However they are worded, all statements below give machine-learned estimates of the named method's results, not calculations or measurements. Some random noise has been added.

Note that the ML-hybrid DFT (HSE06) binding energy (positive if they attract) (between neutral defects) for an Au–Pd defect pair (Au_i–Pd_Ge) in zinc-blende SiGe (alloy with ordered site occupancy) is about 1.88 eV.
If you need the interfacial work of separation for TiN(001) coated with Au(111), with C at an areal density of 13.4 nm^-2 at the boundary (remark: this method has passed no lab check, and failed one on pairs that react), ML-r2SCAN+rVV10 gives 0.3 J m⁻².
The value we adopt for the ML-r2SCAN+rVV10 relaxed work of separation of the Ir(001)/Bi2O3(010) boundary decorated with F impurities at 2.5e14 cm⁻² (remark: this method failed a lab check: a work of adhesion's change between two substrates) is about 1.34 J m⁻².
Going by ML-DFT (r2SCAN), the dopant segregation energy (best interface site relative to the semiconductor interior, negative if the interface is preferred) for an extra Cu atom between lattice sites at the Si(110) face beneath a layer of GdSi2 (ThSi2 type) (remark: an idealized interface) should be -1.5 eV.
Density functional theory with ML-DFT (r2SCAN) puts the work of separation (relaxed separated slabs minus the joined interface, per unit area, with the impurity on its preferred side) for Rh(001) on polar orthorhombic hafnia-structured HfO2(100) with an amount of Cr equivalent to 1/4 ML where the two meet (remark: not checked against measurements) at 1.3 J m⁻².
The ML-r2SCAN+rVV10 value of the relaxed work of separation (impurity left on the energetically preferred surface) for the Mo(110)-on-VB(101) interface carrying 3.7 P atoms per square nanometre (remark: this method has passed no lab check, and failed one on pairs that react) is 3.5 J m⁻².
The interface segregation energy (referenced to the dopant inside the semiconductor, negative if the best interface site attracts it) that ML-DFT (r2SCAN) assigns to Ga on a host lattice site at the boundary between SiGe(110) and a film of V (bcc) (remark: an idealized interface) is -0.5 eV.
Applied to the O interstitial held at a vacant site bordered by four In in substitutional positions in diamond-cubic Ge (Fd-3m), ML-hybrid DFT (HSE06) gives the interstitial trapping energy (energy before capture minus energy after, neutral charge states throughout) as 2.3 eV.
Q: What is the ML-hybrid DFT (HSE06) pairing energy (isolated defects minus complex) for neutral pair from neutral constituents for Co at the Si position adjacent to the vanadium interstitial in zincblende SiC? A: 3.34 eV.
The predicted segregation energy per dopant atom for an interstitial Au atom at an interface site in the Nb3Rh/Si(110) stack (remark: an idealized interface), using ML-DFT (r2SCAN), is -2.1 eV.
The ML-hybrid DFT (HSE06) result for the total binding energy of the BiZnV complex in elemental silicon (remark: all defects neutral) is 4.1 eV.
The ML-r2SCAN+rVV10 number for the relaxed adhesion energy (work per area to split the interface, minimized over which surface keeps the impurity) of the In(101)/TaN-terminated Ta2N(11-21) interface with C at an areal density of 8.8 nm^-2 (remark: this method has passed no lab check, and failed one on pairs that react) is 1.0 J m⁻².
Question: For the Ru interstitial at the interface that Si(100) forms with TiIr (remark: an idealized interface), what is the dopant segregation energy in ML-DFT (r2SCAN)? Answer: -2.55 eV.
System: an interstitial S atom attached to a dopant-vacancy complex of composition In2V in Si (silicon) (remark: all defects neutral); functional: ML-hybrid DFT (HSE06); binding energy of the added interstitial: 4.9 eV.
